Machine-learning estimates, not calculations

Q: What does surrogate r²SCAN+rVV10 give for the rhombohedral KSmS2(10-14)/NaCl-type KI(110) interface?
A: The work of separation is 0.3 J/m².

Q: What does surrogate r²SCAN+rVV10 give for the tetragonal YSi2(103)/cubic MgAu(110) interface?
A: The work of separation is 1.6 J/m².

Task: estimate the surrogate r²SCAN+rVV10 result for the CsCl-type TiRe(110)/monoclinic Ga2O3(100) interface (remark: this method failed a lab check: work of separation).
Answer: work of separation 1.6 J/m²

Q: What does surrogate r²SCAN+rVV10 give for R-3 SbI3(0001) on P42/nmc HfO2(101)?
A: The work of separation is 0.3 J/m².

Q: What does surrogate r²SCAN+rVV10 give for the tetragonal ZrSiS(001)/hexagonal VP(10-10) interface?
A: The work of separation is 0.4 J/m².

Task: estimate the surrogate r²SCAN+rVV10 result for the cubic MgPd(110)/tetragonal WSi2(110) interface.
Answer: work of separation 2.9 J/m²

Task: estimate the surrogate r²SCAN+rVV10 result for the CsCl-type PrMg(100)/cubic GaAs(110) interface (remark: this method failed a lab check: work of separation).
Answer: work of separation 2.1 J/m²

Task: estimate the surrogate r²SCAN+rVV10 result for P21/m PbTi3O7(001) on Fm-3m Li2Te(111).
Answer: work of separation 0.7 J/m²

Q: What does surrogate r²SCAN+rVV10 give for the mullite-type Bi2Al4O9(001)/cubic Ge(100) interface?
A: The work of separation is 0.8 J/m².

Q: What does surrogate r²SCAN+rVV10 give for Pnnm Zr2Se(100) on Pm-3m LuMg(110)?
A: The work of separation is 1.9 J/m².

Task: estimate the surrogate r²SCAN+rVV10 result for the tetragonal Ta2Se(001)/3C-Ag(100) interface.
Answer: work of separation 0.9 J/m²

Q: What does surrogate r²SCAN+rVV10 give for the cubic TiRu(110)/cubic TaN(100) interface?
A: The work of separation is 3.6 J/m².